Machine-learning estimates, not calculations

1. Ag3Sn(001)/CrB(021) interface: ML-predicted r2SCAN+rVV10 work of separation 3.3 J/m²
2. Pnma FeB(001) on Fm-3m Ir(111): ML-predicted r2SCAN+rVV10 work of separation 4.6 J/m²
3. Pnma Pt3Ge2(001) on P-3m1 HfS2(0001): ML-predicted r2SCAN+rVV10 (remark: this method failed a lab check: work of separation) work of separation 0.3 J/m²
4. P6/mmm LaZn5(0001) on R-3 La4Ti3O12(01-12): ML-predicted r2SCAN+rVV10 (remark: this method failed a lab check: work of separation) work of separation 1.5 J/m²
5. CaMg2Sb2(0001)/BaCu2S2(001) interface: ML-predicted r2SCAN+rVV10 work of separation 1.3 J/m²
6. F-43m AlP(100) on Cmc21 Y3GaO6(110): ML-predicted r2SCAN+rVV10 work of separation 1.6 J/m²
7. LaH2(111)/ZrH2(112) interface: ML-predicted r2SCAN+rVV10 work of separation 1.7 J/m²
8. Ti2O(0001)/CdTe(111)B interface: ML-predicted r2SCAN+rVV10 (remark: this method failed a lab check: work of separation) work of separation 2.5 J/m²
9. PtTe(0001)/Ta3B2(100) interface: ML-predicted r2SCAN+rVV10 work of separation 2 J/m²
10. CaH2(001)/CaIn2P2(0001) interface: ML-predicted r2SCAN+rVV10 work of separation 1.1 J/m²
11. TiAl3(112)/body-centered cubic W(110) interface: ML-predicted r2SCAN+rVV10 work of separation 4.9 J/m²
12. Cu(110)/Zr2N2S(0001) interface: ML-predicted r2SCAN+rVV10 (remark: this method failed a lab check: work of separation) work of separation 1.7 J/m²
13. Ru(0001) on AlN(10−10) (wurtzite structure): ML-predicted r2SCAN+rVV10 (remark: this method failed its lab check) work of separation 2.7 J/m²
14. YCuO2(11-22)/AgGaSe2(101) interface: ML-predicted r2SCAN+rVV10 work of separation 1 J/m²
15. Cu(110)/GdTaO4(010) interface: ML-predicted r2SCAN+rVV10 (remark: this method failed a lab check: work of separation) work of separation 1.1 J/m²
16. R-3m Sb2Te2Se(0001) on P21 HfZrO4(001) [ferroelectric hafnia (100)]: ML-predicted r2SCAN+rVV10 work of separation 0.4 J/m²
17. Pt3Ge(101)/monoclinic MoO2(010) interface: ML-predicted r2SCAN+rVV10 work of separation 1.6 J/m²
18. MoSe2(0001)/CsCuO(110) interface: ML-predicted r2SCAN+rVV10 work of separation 0.3 J/m²
19. Y3TaO7(010)/K3OI(100) interface: ML-predicted r2SCAN+rVV10 work of separation 1.4 J/m²
20. Pd2Si(10−11) with a Zn(0001) overlayer: ML-predicted r2SCAN+rVV10 (remark: this method has passed no lab check, and failed one on pairs that react) work of separation 2.1 J/m²
21. P63/mmc AlTi4N3(0001) on Pnma PbBr2(001): ML-predicted r2SCAN+rVV10 (remark: this method failed a lab check: work of separation) work of separation 2 J/m²
22. tetragonal MoO2(101)/Pd2Ge(11-21) interface: ML-predicted r2SCAN+rVV10 work of separation 1.8 J/m²
23. Sr2Nb5O9(001)/Ru5Si3(010) interface: ML-predicted r2SCAN+rVV10 work of separation 2 J/m²
24. Sr2In2O5(100)/InGaO3(11-20) interface: ML-predicted r2SCAN+rVV10 work of separation 1.8 J/m²
25. Nb3S4(10-10)/Ta4N5(001) interface: ML-predicted r2SCAN+rVV10 work of separation 2.1 J/m²
26. Fm-3m DyH2(111) on Fddd TiSi2(010): ML-predicted r2SCAN+rVV10 work of separation 1.9 J/m²
27. Fm-3m LaS(100) on I4/mmm HfH2(101): ML-predicted r2SCAN+rVV10 work of separation 1.1 J/m²
28. Ta2C(01-11)/ZrMo2(111) interface: ML-predicted r2SCAN+rVV10 work of separation 4.9 J/m²
29. A15 W(110)/Nb5Ge3(110) interface: ML-predicted r2SCAN+rVV10 work of separation 5.2 J/m²
30. Rb2PtCl6(110)/SrTiO3(110) interface: ML-predicted r2SCAN+rVV10 work of separation 0.3 J/m²
31. Pd7Se2(001)/YbIn(100) interface: ML-predicted r2SCAN+rVV10 work of separation 3.3 J/m²
32. Pnma BiCuS2(001) on Fm-3m KH(100): ML-predicted r2SCAN+rVV10 work of separation 0.6 J/m²